Approximate values from a learned model (not simulated directly).

With ML-r2SCAN meta-GGA, we obtain for Cu6GePdSe4S3 [Cmcm] a bulk elastic modulus of 76 GPa. Calculations on I4/mcm Ta2Si(101) on P42/mnm MgSb2O6(101) with ML-r²SCAN+rVV10 with HSE06 band edges (remark: this method failed a lab check) yield a ΦBn of -0.16 eV. With an ML model of a dielectric-dependent hybrid + SOC, we obtain for the PbTi₀.₂₅Ge₀.₇₅O₃/YLuO₃ heterojunction, strained to Ba₀.₅Pb₀.₅Hf₀.₇₅Sn₀.₂₅O₃ (001) (remark: this method failed a lab check) a conduction band offset (YLuO₃ relative to PbTi₀.₂₅Ge₀.₇₅O₃) of 3.43 eV. Calculations on NH₄TlGe₂Cl₆ [Pc] with ML-r²SCAN+rVV10 yield a hole effective mass of 0.97 m_e.